# Properties predicted by machine learning

We ran ML-r²SCAN and HSE06 on Na5CoO2S (space group P4/mmm) and found that its static permittivity is 9.5.
When the strontium yttrium iron oxide SrYFeO4 (space group I4mm) is calculated with ML-r²SCAN+U and HSE06, the static permittivity is 34.2.